| Crystal | Method | Contact potential difference Φ(MgPd) − Φ(MnBi) [eV] |
|---|---|---|
| cubic MgPd(111) grown on hexagonal MnBi(10-10) | ML-r2SCAN+rVV10 | -0.03 |